Surrogate-model predictions

ML-estimated HSE06 gives a complex of N in place of one O atom and an extra, interstitial Fe atom in bixbyite In2O3 (remark: shallow levels aren't counted) an energy of the +1/0 transition below the conduction band bottom of 0.11 eV.